{"compound": "monolayer MoS2 on PdBi2", "method": "ML-r2SCAN+rVV10 with HSE06 band edges", "remark": "this method failed a lab check", "Schottky barrier Φ_n [eV]": 0.24}
{"compound": "monolayer Bi2Te3/Zn(0001) interface", "method": "ML-r2SCAN+rVV10 with HSE06 band edges", "remark": "this method failed a lab check", "Schottky barrier Φ_n [eV]": -0.67}
{"compound": "monolayer WS2/NiAl(110) interface", "method": "ML-r2SCAN+rVV10 with HSE06 band edges", "remark": "this method failed a lab check", "Schottky barrier Φ_n [eV]": 0.68}
{"compound": "monolayer PtS2/Nb(110) interface", "method": "ML-r2SCAN+rVV10 with HSE06 band edges", "remark": "this method failed a lab check", "Schottky barrier Φ_n [eV]": 1.89}
{"compound": "monolayer PdS2/Sn(101) interface", "method": "ML-r2SCAN+rVV10 with HSE06 band edges", "remark": "this method failed a lab check", "Schottky barrier Φ_n [eV]": 0.49}
{"compound": "monolayer MoSe2/NiSi2(110) interface", "method": "ML-r2SCAN+rVV10 with HSE06 band edges", "remark": "this method failed a lab check", "Schottky barrier Φ_n [eV]": 0.99}
{"compound": "monolayer PtS2/TaC(100) interface", "method": "ML-r2SCAN+rVV10 with HSE06 band edges", "remark": "this method failed a lab check", "Schottky barrier Φ_n [eV]": 0.75}
{"compound": "monolayer ZrSe2/Ir(100) interface", "method": "ML-r2SCAN+rVV10 with HSE06 band edges", "remark": "this method failed a lab check", "Schottky barrier Φ_n [eV]": 0.50}
{"compound": "monolayer WSi2N4/Ag(100) interface", "method": "ML-r2SCAN+rVV10 with HSE06 band edges", "remark": "this method failed a lab check", "Schottky barrier Φ_n [eV]": 0.61}
{"compound": "monolayer PdS2/Au(110) interface", "method": "ML-r2SCAN+rVV10 with HSE06 band edges", "remark": "this method failed a lab check", "Schottky barrier Φ_n [eV]": 0.51}
{"compound": "monolayer PtTe2/TaC(100) interface", "method": "ML-r2SCAN+rVV10 with HSE06 band edges", "remark": "this method failed a lab check", "Schottky barrier Φ_n [eV]": 0.53}
{"compound": "monolayer BiOI/Au(111) interface", "method": "ML-r2SCAN+rVV10 with HSE06 band edges", "remark": "this method failed a lab check", "Schottky barrier Φ_n [eV]": -0.23}
{"compound": "monolayer ZrSe2/Ta2Se interface", "method": "ML-r2SCAN+rVV10 with HSE06 band edges", "remark": "this method failed a lab check", "Schottky barrier Φ_n [eV]": 0.21}
{"compound": "monolayer WSSe (S side down)/TiC(100) interface", "method": "ML-r2SCAN+rVV10 with HSE06 band edges", "remark": "this method failed a lab check", "Schottky barrier Φ_n [eV]": 0.58}
{"compound": "monolayer GaSe/VN(100) interface", "method": "ML-r2SCAN+rVV10 with HSE06 band edges", "remark": "this method failed a lab check", "Schottky barrier Φ_n [eV]": 0.54}
{"compound": "monolayer MoSSe (Se side down) on Cu3Au(111)", "method": "ML-r2SCAN+rVV10 with HSE06 band edges", "remark": "this method failed a lab check", "Schottky barrier Φ_n [eV]": 0.76}
{"compound": "monolayer HfSe2 on Tl(0001)", "method": "ML-r2SCAN+rVV10 with HSE06 band edges", "remark": "this method failed a lab check", "Schottky barrier Φ_n [eV]": 0.18}
{"compound": "monolayer PdSe2 on Pd(100)", "method": "ML-r2SCAN+rVV10 with HSE06 band edges", "remark": "this method failed a lab check", "Schottky barrier Φ_n [eV]": 0.98}
{"compound": "monolayer MoTe2 on Tl(10-10)", "method": "ML-r2SCAN+rVV10 with HSE06 band edges", "remark": "this method failed a lab check", "Schottky barrier Φ_n [eV]": 0.37}
{"compound": "monolayer SnSe/TiC(100) interface", "method": "ML-r2SCAN+rVV10 with HSE06 band edges", "remark": "this method failed a lab check", "Schottky barrier Φ_n [eV]": 1.07}
{"compound": "monolayer WSi2N4/Ru(10-10) interface", "method": "ML-r2SCAN+rVV10 with HSE06 band edges", "remark": "this method failed a lab check", "Schottky barrier Φ_n [eV]": 0.64}
{"compound": "monolayer antimonene on Pb(111)", "method": "ML-r2SCAN+rVV10 with HSE06 band edges", "remark": "this method failed a lab check", "Schottky barrier Φ_n [eV]": 0.64}
{"compound": "monolayer SnSe/Nb2CS2 interface", "method": "ML-r2SCAN+rVV10 with HSE06 band edges", "remark": "this method failed a lab check", "Schottky barrier Φ_n [eV]": 1.57}
{"compound": "monolayer SnSe/Pb(100) interface", "method": "ML-r2SCAN+rVV10 with HSE06 band edges", "remark": "this method failed a lab check", "Schottky barrier Φ_n [eV]": 0.65}